These notes report only estimates from a machine-learned model of what the named methods would give, not calculations or measurements. Some random noise has been added.

The work of adhesion (energy per area to part the interface into relaxed surfaces, leaving the impurity where the energy is lower) obtained with ML-predicted r2SCAN for the CuPd(110)/PtCoO2(01-12) (delafossite structure) interface after the addition of 7.7 atoms/nm² of S (remark: not checked against measurements) is 1.03 J/m².
Here the relaxed work of separation (cost per unit area of detaching the film, with the impurity on the more favourable face) for Ce(111)/MoB(110) (α-MoB structure) with 9.4 Zr atoms per square nanometre between film and substrate (remark: not checked against measurements) is given by ML-predicted r2SCAN as about 2.3 J/m2.
Evaluating the interface segregation energy for substitutional Se at the interface of W on Si(110) (remark: an idealized interface) with ML-predicted r2SCAN gives -2.0 eV.
System: interstitial Hf directly beside P at a site normally held by Te in ZnTe (F-43m); functional: ML-predicted HSE06; pairing energy (isolated neutral defects minus neutral pair, positive if bound): about 2.3 eV.
In the ML-predicted r2SCAN description of the amorphous HfO2/Ge(001) interface with the Ga_Ge substitutional defect (remark: an idealized interface; a learned potential made the glass), the dopant segregation energy is about -0.54 eV.
Note on the interface between In(101) and NiSi2(110) (fluorite structure) containing 8.8 atoms/nm² of C (remark: not checked against measurements): impurity-modified work of separation with ML-predicted r2SCAN is 0.6 J/m2.
